Ta2B contact to AlN (0001) | ML-r2SCAN with HSE06 band edges (remark: this method failed a lab check) | n-type barrier height: 2.55 eV
LaSn3 contact to ZnS (110) | ML-r2SCAN with HSE06 band edges (remark: this method failed a lab check) | n-type barrier height: 1.26 eV
ScAu contact to 4H-SiC (0001) | ML-r2SCAN with HSE06 band edges (remark: this method failed a lab check) | n-type barrier height: 1.47 eV
Ru2B3 contact to diamond (111) | ML-r2SCAN with HSE06 band edges (remark: this method failed a lab check) | n-type barrier height: 4.61 eV
Hf2Si contact to Ge (110) | ML-r2SCAN with HSE06 band edges (remark: this method failed a lab check) | n-type barrier height: 0.49 eV
YB12 on 3C-SiC(001) | ML-r2SCAN with HSE06 band edges (remark: this method failed a lab check) | n-type barrier height: 0.48 eV
Pt3In contact to CdZnTe2 (001) | ML-r2SCAN with HSE06 band edges (remark: this method failed a lab check) | n-type barrier height: 0.73 eV
TiSe contact to In2AsP (001) | ML-r2SCAN with HSE06 band edges (remark: this method failed a lab check) | n-type barrier height: 0.03 eV
TaPt3 contact to Si (110) | ML-r2SCAN with HSE06 band edges (remark: this method failed a lab check) | n-type barrier height: 0.64 eV
NiSb2 contact to SiGe (001) | ML-r2SCAN with HSE06 band edges (remark: this method failed a lab check) | n-type barrier height: 0.79 eV
GdB2 contact to Ge (111) | ML-r2SCAN with HSE06 band edges (remark: this method failed a lab check; 4f levels left out) | n-type barrier height: 0.46 eV
Nb3Ga contact to InAlAs2 (001) | ML-r2SCAN with HSE06 band edges (remark: this method failed a lab check) | n-type barrier height: 0.54 eV
Rh2Si contact to 3C-SiC (001) | ML-r2SCAN with HSE06 band edges (remark: this method failed a lab check) | n-type barrier height: 0.71 eV
LaIr2 contact to Si (001), with Bi segregation | ML-r2SCAN with HSE06 band edges (remark: this method failed a lab check) | n-type barrier height: 0.46 eV
Zr2Ag contact to 6H-SiC (000-1) | ML-r2SCAN with HSE06 band edges (remark: this method failed a lab check) | n-type barrier height: 1.07 eV
CoAl contact to ZnS (001) | ML-r2SCAN with HSE06 band edges (remark: this method failed a lab check) | n-type barrier height: 1.11 eV